Estimated by a model fitted to DFT

Task: estimate the surrogate HSE06 result for F on As's site next to a vacancy of Ga in zinc-blende GaAs in F-43m (remark: shallow levels aren't counted).
Answer: thermodynamic 0/-1 level above the valence band 0.25 eV

Task: estimate the ML-HSE06 result for Re on Zr's site next to a vacancy of Zr in Hf0.5Zr0.5O2 in hafnia's polar orthorhombic form, with Hf and Zr in alternate (001) planes (remark: shallow levels aren't counted).
Answer: -5/-6 ionization level above the VBM 5.42 eV

Task: estimate the estimated HSE06 result for substitutional W on the Hf site directly beside substitutional W on the Hf site in monoclinic HfO2 in P21/c (remark: shallow levels aren't counted).
Answer: thermodynamic charge transition level (+1/0) from the valence band 3.57 eV

Task: estimate the surrogate HSE06 result for Ca on Si's site next to Ti on Si's site in β-Si3N4 (remark: shallow levels aren't counted).
Answer: transition level for 0/-1 relative to the VBM 1.45 eV

Task: estimate the ML-HSE06 result for Ba on Be's site next to K on Be's site in wurtzite BeO (remark: shallow levels aren't counted).
Answer: (+1/0) level measured from the valence band maximum 1.57 eV

Q: What does ML-HSE06 give for a nearest-neighbor pair of a missing silicon atom and sulfur replacing a silicon atom in zinc-blende SiGe in F-43m (an ordered alloy) (remark: shallow levels aren't counted)?
A: The E(0/-1) − E_VBM is 0.7 eV.

Task: estimate the surrogate HSE06 result for the nearest-neighbour configuration of a vacancy left by a missing Mo atom and the Li-on-Mo substitution in molybdenite (MoS2) in P63/mmc (remark: shallow levels aren't counted).
Answer: position of the -2/-3 level above the VBM 1.2 eV

Q: What does ML-estimated HSE06 give for a nearest-neighbor pair of a N interstitial and Nb in place of one Si atom in HfSiO4 in I41/amd (remark: shallow levels aren't counted)?
A: The thermodynamic -1/-2 level above the valence band is 5.41 eV.